compound & method & remark & interfacial work of separation [J/m^2] \\
\hline
Pd(111) deposited on W5Si3-structured W$_5$Si$_3$(101) & ML-r2SCAN+rVV10 & this method failed a lab check & 4.51 \\